Machine-learning estimates, not calculations

Task: estimate the ML-predicted r2SCAN+rVV10 result for Cu3Sn(100)/Ti3B4(001).
Answer: work per unit area to separate the interface into two free surfaces 2.78 J m-2

Q: What does ML-predicted r2SCAN+rVV10 give for NbIr(101)/Bi2Te3(0001) (remark: this method failed a lab check: work of separation)?
A: The work per unit area to separate the interface into two free surfaces is 1.52 J m-2.

Q: What does ML-predicted r2SCAN+rVV10 give for Ca2GeO4(100)/Ba2HfS4(110)?
A: The work per unit area to separate the interface into two free surfaces is 0.57 J m-2.

Q: What does ML-predicted r2SCAN+rVV10 give for MgH2(101)/ZnSiO3(100)?
A: The work per unit area to separate the interface into two free surfaces is 1.41 J m-2.

Task: estimate the ML-predicted r2SCAN+rVV10 result for Ni(001) on Si3N4(0001) (α-silicon nitride structure) (remark: this method failed its lab check).
Answer: reversible work per unit area to separate the interface into two free surfaces 2.96 J m-2

Q: What does ML-predicted r2SCAN+rVV10 give for MgCu2(110)/A15 W(110)?
A: The work per unit area to separate the interface into two free surfaces is 4.64 J m-2.

Task: estimate the ML-predicted r2SCAN+rVV10 result for Co2MnSi(110)/ScSi(010).
Answer: work per unit area to separate the interface into two free surfaces 2.85 J m-2

Q: What does ML-predicted r2SCAN+rVV10 give for Ca4Sb2O(001)/Y2Si2O7(110)?
A: The work per unit area to separate the interface into two free surfaces is 0.99 J m-2.

Q: What does ML-predicted r2SCAN+rVV10 give for SnF4(001)/GdGaO3(001)?
A: The work per unit area to separate the interface into two free surfaces is 1.62 J m-2.

Q: What does ML-predicted r2SCAN+rVV10 give for Co2MnGa(110)/YScO3(001) (remark: this method failed a lab check: work of separation)?
A: The work per unit area to separate the interface into two free surfaces is 2.09 J m-2.

Task: estimate the ML-predicted r2SCAN+rVV10 result for tetragonal BaTiO3(100)/PbI2(0001).
Answer: work per unit area to separate the interface into two free surfaces 0.37 J m-2

Task: estimate the ML-predicted r2SCAN+rVV10 result for Ta6S(001)/TiSi2(010) [Cmcm].
Answer: work per unit area to separate the interface into two free surfaces 4.1 J m-2

Q: What does ML-predicted r2SCAN+rVV10 give for Bi12SiO20(100)/LiH(100)?
A: The work per unit area to separate the interface into two free surfaces is 0.79 J m-2.

Q: What does ML-predicted r2SCAN+rVV10 give for Pmn21 TaIrTe4(001) on Ima2 Sr2In2O5(100) (remark: this method failed a lab check: work of separation)?
A: The work per unit area to separate the interface into two free surfaces is 0.55 J m-2.

Task: estimate the ML-predicted r2SCAN+rVV10 result for the TiO2(101) (anatase type)–Ba(110) interface (remark: this method failed a lab check: a work of adhesion's change between two substrates).
Answer: reversible work per unit area to separate the interface into two free surfaces 1.79 J m-2

Q: What does ML-predicted r2SCAN+rVV10 give for MoSi2(110)/TiO(20-1)?
A: The work per unit area to separate the interface into two free surfaces is 2.66 J m-2.

Q: What does ML-predicted r2SCAN+rVV10 give for Mg2Sn(111)/GaAs(110)?
A: The work per unit area to separate the interface into two free surfaces is 0.68 J m-2.

Task: estimate the ML-predicted r2SCAN+rVV10 result for Pt5Se4(001)/Ag2SO4(011) (remark: this method failed a lab check: work of separation).
Answer: work per unit area to separate the interface into two free surfaces 0.73 J m-2

Task: estimate the ML-predicted r2SCAN+rVV10 result for cubic NbN(100)/Ti9Se2(100).
Answer: work per unit area to separate the interface into two free surfaces 3.7 J m-2

Q: What does ML-predicted r2SCAN+rVV10 give for Pd(111)/PtS(101) (remark: this method failed a lab check: work of separation)?
A: The work per unit area to separate the interface into two free surfaces is 2.34 J m-2.

Task: estimate the ML-predicted r2SCAN+rVV10 result for NbB2(10-11)/NbRu(101).
Answer: work per unit area to separate the interface into two free surfaces 4.29 J m-2

Task: estimate the ML-predicted r2SCAN+rVV10 result for I4/mcm Ta2B(001) on Pm-3m SrMg(100).
Answer: work per unit area to separate the interface into two free surfaces 2.58 J m-2

Q: What does ML-predicted r2SCAN+rVV10 give for Nb5N6(10-10)/Nb(100)?
A: The work per unit area to separate the interface into two free surfaces is 3.98 J m-2.

Q: What does ML-predicted r2SCAN+rVV10 give for P63/mmc WB2(0001) on F-43m BeTe(111)A (remark: this method failed a lab check: work of separation)?
A: The work per unit area to separate the interface into two free surfaces is 2.37 J m-2.